Machine-learning estimates, not calculations

polar orthorhombic HfO2, interstitial As diffusion, +1 charge state by ML-estimated HSE → migration barrier 1.42 eV
wurtzite AlN (P63mc), Be on Al's site next to Fe on Al's site by ML-predicted HSE (remark: shallow levels aren't counted) → (0/−) acceptor level below the conduction band 4.41 eV
zinc blende InP, As_In–H_i pair by estimated HSE → association energy (As_In^{0} + H_i^{+} ⇌ (As_In–H_i)^{+}, positive means attraction) 1.25 eV
monoclinic ZrO2 (P21/c), C on O's site next to Zn on Zr's site by ML-HSE (remark: shallow levels aren't counted) → (2+/+) double donor level below the conduction band 1.74 eV
3C-CSi (F-43m, cubic), I_C–N_C pair by ML-estimated HSE → association energy (EF at the CBM, positive means attraction) 0.2 eV
theta-Al2O3, Cd_Al–Si_Al pair by surrogate HSE (remark: shallow levels aren't counted) → (+/0) donor level above the valence band 0.52 eV
GaInO4Zn (P2/m, monoclinic), Ag_Ga–Na_i pair, chemically ordered alloy by surrogate HSE → association energy (Ag_Ga^{+} + Na_i^{+} ⇌ (Ag_Ga–Na_i)^{2+}, positive means attraction) -0.05 eV
wurtzite OZn, Ag_Zn–Cu_Zn pair by ML-HSE (remark: shallow levels aren't counted) → acceptor ionization energy (0/−) 1.21 eV
rhombohedral AlLaO3 (R-3c, rhombohedral), C_O–Cu_La pair by ML-predicted HSE (remark: shallow levels aren't counted) → (0/2−) transition level above the valence band 3.32 eV
α-quartz O2Si (P3221, trigonal), P_O–Te_O pair by ML-estimated HSE → association energy (P_O^{+} + Te_O^{+} ⇌ (P_O–Te_O)^{2+}, positive means attraction) 1.54 eV
wurtzite GaN, Na_Ga–Ti_Ga pair by ML-estimated HSE → association energy (EF at the CBM, positive means attraction) 0.9 eV
rutile O2Ti (P42/mnm, tetragonal), Al_Ti–Be_i pair by ML-estimated HSE (remark: shallow levels aren't counted) → (+/0) donor level above the valence band 3.07 eV